At the ML-r²SCAN+rVV10 level, the single-layer SnSe/Y (10-10) interface shows an unrelaxed W_sep of 4.08 J/m^2. At the ML-r²SCAN+rVV10 level, the single-layer SnSe/W (100) interface shows an unrelaxed W_sep of 4.53 J/m^2. At the ML-r²SCAN+rVV10 level, the single-layer MoTe2/PdTe2 interface shows an unrelaxed W_sep of 0.31 J/m^2. According to ML-r²SCAN+rVV10, monolayer WSe2 on VSe2 has an unrelaxed W_sep of 0.31 J/m^2.